Estimates for ideal, clean interfaces

We ran ML-predicted r²SCAN+rVV10 on P63/mmc Ti(0001) on R-3 Pd20Te7(11-20) and found that its work of separation per unit area is 4.1 J/m2.
We ran ML-predicted r²SCAN+rVV10 on a Mg(0001)/NdZn(111) junction and found that its work of separation per unit area is 1.7 J/m2.
We ran ML-predicted r²SCAN+rVV10 on a Nb₅Si₃(110)/Na(110) junction and found that its work of separation per unit area is 1.4 J/m2.
When a SrMg(110)/La₂Hf₂O₇(110) junction is calculated with ML-predicted r²SCAN+rVV10 (remark: this method failed a lab check: work of separation), the work of separation per unit area is 0.7 J/m2.
We ran ML-predicted r²SCAN+rVV10 on a Ti₃Al(0001)/Cr₃Si(111) junction and found that its work of separation per unit area is 4.7 J/m2.
We ran ML-predicted r²SCAN+rVV10 on a CaPtF₆(01-12)/InSbS₃(001) junction and found that its work of separation per unit area is 0.2 J/m2.
We ran ML-predicted r²SCAN+rVV10 on a Hf(10-11)/BaAu₂P₄(011) junction (remark: this method failed a lab check: work of separation) and found that its work of separation per unit area is 3 J/m2.
We ran ML-predicted r²SCAN+rVV10 on a Zr₂Si(211)/MnPd(001) junction and found that its work of separation per unit area is 3.5 J/m2.
We ran ML-predicted r²SCAN+rVV10 on an YPt₂(111)/Hf₂Si(001) junction and found that its work of separation per unit area is 4.4 J/m2.
We ran ML-predicted r²SCAN+rVV10 on Fd-3m LaPt2(111) on Cmcm LaRh(010) and found that its work of separation per unit area is 2.1 J/m2.
We ran ML-predicted r²SCAN+rVV10 on a Pd₇Se₂(001)/KMgH₃(110) junction (remark: this method failed a lab check: work of separation) and found that its work of separation per unit area is 1.9 J/m2.
When Fm-3m MgS(100) on C2/c BiVO4(11-1) is calculated with ML-predicted r²SCAN+rVV10, the work of separation per unit area is 0.5 J/m2.
We ran ML-predicted r²SCAN+rVV10 on P42/mnm TaO2(110) on Cmce Bi2TeO6(110) (remark: this method failed a lab check: work of separation) and found that its work of separation per unit area is 2.6 J/m2.
When P63/mcm Hf5Si3(0001) on C2/m Ni3Sn4(20-1) is calculated with ML-predicted r²SCAN+rVV10, the work of separation per unit area is 3.4 J/m2.
When F-43m NiMnSb(100) on P-3m1 Nd2O2S(0001) is calculated with ML-predicted r²SCAN+rVV10 (remark: this method failed a lab check: work of separation), the work of separation per unit area is 1.5 J/m2.
We ran ML-predicted r²SCAN+rVV10 on a Sb₂Te(0001)/CuAl(001) junction and found that its work of separation per unit area is 1.2 J/m2.